YB12 on Si(111), with segregated P by ML-r2SCAN with HSE06 band edges (remark: this method failed a lab check) → Schottky barrier to the conduction band 0.34 eV
GaN (0001)–ZrVSi interface by ML-r2SCAN with HSE06 band edges (remark: this method failed a lab check) → Schottky barrier to the conduction band 0.50 eV
H-terminated diamond (100)–VZn$_3$ interface by ML-r2SCAN with HSE06 band edges (remark: this method failed a lab check) → Schottky barrier to the conduction band 4.91 eV
ZnO (000-1)–TiSi interface by ML-r2SCAN with HSE06 band edges (remark: this method failed a lab check) → Schottky barrier to the conduction band 0.12 eV
BeTe (001)–ScNiGa$_2$ interface by ML-r2SCAN with HSE06 band edges (remark: this method failed a lab check) → Schottky barrier to the conduction band 1.57 eV
α-Ga$_2$O$_3$ (11-20)–PdSb$_2$ interface by ML-r2SCAN with HSE06 band edges (remark: this method failed a lab check) → Schottky barrier to the conduction band 1.05 eV
Ga$_2$AsSb (110)–YIr interface by ML-r2SCAN with HSE06 band edges (remark: this method failed a lab check) → Schottky barrier to the conduction band 0.00 eV
V3Si on AlN(0001) by ML-r2SCAN with HSE06 band edges (remark: this method failed a lab check) → Schottky barrier to the conduction band 2.22 eV
β-Ga$_2$O$_3$ (-201)–RuB$_2$ interface by ML-r2SCAN with HSE06 band edges (remark: this method failed a lab check) → Schottky barrier to the conduction band -0.09 eV
AlGaN$_2$ (10-10)–CoSi interface by ML-r2SCAN with HSE06 band edges (remark: this method failed a lab check) → Schottky barrier to the conduction band 1.64 eV
InGaAs$_2$ (001)–NbB interface by ML-r2SCAN with HSE06 band edges (remark: this method failed a lab check) → Schottky barrier to the conduction band -0.01 eV
GaAs (100)–Ca$_5$Ge$_3$ interface by ML-r2SCAN with HSE06 band edges (remark: this method failed a lab check) → Schottky barrier to the conduction band 0.48 eV
AlN (000-1)–VNi$_2$ interface by ML-r2SCAN with HSE06 band edges (remark: this method failed a lab check) → Schottky barrier to the conduction band 2.35 eV
PtBi2 on InGaAs2(001) by ML-r2SCAN with HSE06 band edges (remark: this method failed a lab check) → Schottky barrier to the conduction band 0.08 eV
AlGaSb$_2$ (001)–Hf$_2$Au interface by ML-r2SCAN with HSE06 band edges (remark: this method failed a lab check) → Schottky barrier to the conduction band 0.40 eV
ZnSe (110)–TaIr interface by ML-r2SCAN with HSE06 band edges (remark: this method failed a lab check) → Schottky barrier to the conduction band 0.75 eV